Approximate values from a learned model for known or invented materials (not calculations).

When GaPt/HfO₂ is calculated with ML-r2SCAN (remark: a learned potential made the glass), the unrelaxed work of separation is 1.25 J/m2.
We ran ML-r²SCAN+rVV10 on amorphous Si96Ba4 oxynitride with 36% N (remark: a learned potential made the glass) and found that its Young's modulus is 118 GPa.
When HgAu₂Se₂ [C2/m] is calculated with ML-r2SCAN, the incompressibility is 17.9 GPa.
When amorphous Si54Co46 oxide is calculated with ML-r²SCAN+rVV10 (remark: a learned potential made the glass), the Young's modulus is 64 GPa.
When a (3 1 -2)-oriented surface of F₅Mg [C2/m] is calculated with ML-RPBE, the surface formation energy is 0.13 J/m2.
We ran ML-r2SCAN on the (100) surface of Ti3Nb9CuC10 [Fmm2] and found that its DFT-r2SCAN adsorption energy of atomic hydrogen is -0.87 eV.
When TbBeGeH [P4/nmm] is calculated with ML-r2SCAN, the formation enthalpy is -0.64 eV atom⁻¹.
We ran ML-HSE06 on gallium incorporated on the germanium sublattice in β-NaFeO2-type cadmium germanium nitride (remark: further charges may be stable) and found that its acceptor ionization energy (0/−) is 0.44 eV.
We ran ML-HSE06 on SiTe₂H₃N₄F₃ [P2₁/c] and found that its estimated energy gap is 3.23 eV.
We ran ML-r2SCAN on Zr₄Ge₂Ga₃C₃ [C2/c] and found that its estimated energy gap is 0.00 eV.
We ran ML-r²SCAN+rVV10 with HSE06 band edges on ML h-BN supported on NiSi₂(111) (remark: this method failed a lab check) and found that its Schottky barrier height for electrons is 3.20 eV.
When AuOs on amorphous Al2O3 with 7 O/nm² between them is calculated with ML-r2SCAN (remark: a learned potential made the glass; this method failed a lab check), the EWF is 6.15 eV.
We ran ML-r2SCAN on a (2 0 -1)-oriented surface of FeV₂S₄ [C2/m] and found that its work function φ is 5.01 eV.
We ran ML-r²SCAN+U and HSE06 on ZrTaF₆ [Fm-3m] and found that its high-frequency dielectric constant is 2.46.
We ran ML-r²SCAN+rVV10 with HSE06 band edges on Fm-3m Co2FeAl(100) on Fd-3m C(111) (remark: this method failed a lab check) and found that its Schottky barrier height for electrons is 4.28 eV.
We ran ML-RPBE on the (111) surface of Pt6AlSn [P4/mmm] and found that its DFT (RPBE) adsorption energy for H* is -0.51 eV.
When the YSi₂(001) (I4₁/amd)/Al₂O₃(100) (C2/m) interface is calculated with ML-r²SCAN+rVV10 (remark: this method failed a lab check), the ideal work of separation (W_sep) is 0.37 J/m2.
When (H3O)UTaO6 [P21/c] is calculated with ML-r²SCAN+rVV10, the incompressibility is 59 GPa.
When Ce₃Nd₂ScFe₂O₁₂ [P1] is calculated with ML-HSE06 (remark: 4f levels left out), the estimated energy gap is 1.59 eV.
When a (20-25)-oriented surface of BaAu₄In₂Al [R-3m] is calculated with ML-r2SCAN, the work function φ is 3.64 eV.
We ran ML-r2SCAN on Na₃Sr₂Ga₃Sn₂ [P2/m] and found that its incompressibility is 29.5 GPa.
When amorphous Ga–Se–S (41 at.% Ga, 32 at.% Se and 27 at.% S) is calculated with ML-r²SCAN with HSE06's shift (remark: a learned potential made the glass; this method failed a lab check), the estimated Tauc bandgap E_g is 2.10 eV.
When SrY₂MgZn₃AgPd₄ [R3m] is calculated with ML-r2SCAN, the Drude plasma energy ħΩ_p is 4.50 eV.
We ran ML-HSE06 on amorphous Se60Sc27Ti8Ta5 oxide (remark: a learned potential made the glass) and found that its estimated band gap including tail states is 4.38 eV.